Sr3P3N7 (space group P2/c) was studied in ML-r²SCAN, where its estimated least direct gap slope with log volume equals -1.87 eV.
Within ML-r2SCAN+U+rVV10, Nb2MoO7 (space group Pnna) is found to have a largest atomic moment of 0.88 μB.
LaTiVC3 (space group P21/m) was studied in ML-r²SCAN, where its sunlight absorbed by an opaque piece equals 50.1 %.
Within ML-r²SCAN, PtSi3As2 (space group P1) is found to have a largest longitudinal g of 11 mV m/N.